ML-r2SCAN+U+rVV10 gives TlCrSnCl6 in No. 149 a me* (DOS) of 5 m₀.

ML-r2SCAN+rVV10 predicts that C15H10AlBrF2N2 in No. 2 has a me* (DOS) of 6 m₀.

ML-r²SCAN gives Zn3MnS4 in No. 215 a me* (DOS) of 0.3 m₀.

ML-r²SCAN gives Eu2Er7V4P7O30 in No. 8 a me* (DOS) of 1.0 m₀.

ML-r²SCAN predicts that NpPtSb in F-43m has a me* (DOS) of 0.16 m₀.

ML-r2SCAN+rVV10 gives BaMn2Sb2 in P-3m1 a me* (DOS) of 1.5 m₀.

ML-r2SCAN+rVV10 gives V9S8 in P1 a me* (DOS) of 7 m₀.

ML-r2SCAN+rVV10 predicts that TlLiTiBr6 in No. 55 has a me* (DOS) of 5 m₀.

ML-r2SCAN+rVV10 gives Li6Ca3I4Br8 in No. 160 a me* (DOS) of 1.3 m₀.

ML-r²SCAN predicts that Na2Ge2O5 in No. 61 has a me* (DOS) of 0.4 m₀.

ML-r2SCAN+U predicts that KMnF3 in No. 221 has a me* (DOS) of 0.5 m₀.

ML-r²SCAN predicts that Ba8Mg2H12PdO18 in No. 141 has a me* (DOS) of 9 m₀.

ML-r²SCAN predicts that BaPdCr2S8 in P-3 has a me* (DOS) of 5 m₀.

ML-r2SCAN+U+rVV10 gives Tl3MnCl7 in No. 127 a me* (DOS) of 3 m₀.

ML-r²SCAN predicts that RbAsF6 in R-3 has a me* (DOS) of 0.8 m₀.

ML-r²SCAN predicts that KVO(SO4)2 in No. 19 has a me* (DOS) of 8 m₀.